The following values are all machine-learning estimates of the named functional's results, rather than calculations or measurements. Some random noise has been added.

The value we adopt for the ML-estimated HSE06 hybrid DFT binding energy of the complex (neutral pair from neutral constituents, positive means attraction) of interstitial boron complexed with niobium on the germanium site in zincblende Si₀.₅Ge₀.₅ (alloy in an ordered configuration) is 1.7 eV.
For the NbIr/Si(001) interface with an extra platinum atom between lattice sites (remark: an idealized interface), the segregation energy (minimum dopant energy over interface sites minus its energy within the semiconductor) expected from ML-estimated r2SCAN meta-GGA is -2.6 eV.
With exchange and correlation described by ML-estimated HSE06 hybrid DFT, the binding energy (positive if they attract) (between neutral defects) for Ni on Si's site next to W on Si's site in 4H-SiC (P63mc) is about 0.99 eV.
The binding energy of the complex (neutral defects, positive if bound) for the H-Zn pair (H_Te–Zn_i) in ZnTe (F-43m), according to ML-estimated HSE06 hybrid DFT, is 2.2 eV.
In the ML-estimated HSE06 hybrid DFT description of the complex formed by substitutional copper on the hafnium site and an interstitial lithium atom in monoclinic HfO₂, the complex binding energy (neutral pair from neutral constituents, energy cost of separating the pair) is 4.5 eV.
At the ML-estimated HSE06 hybrid DFT level, the binding energy (neutral pair from neutral constituents, positive = bound) for the calcium–zirconium complex (CaGe–ZrSi) in zinc-blende Si0.5Ge0.5 (F-43m, long-range-ordered alloy) is 2.34 eV.
What does ML-estimated HSE06 hybrid DFT give for the binding energy (positive if they attract) (between neutral defects) of the Mn$_{i}$–Cl$_{N}$ center in wurtzite aluminium nitride? about 0.8 eV.
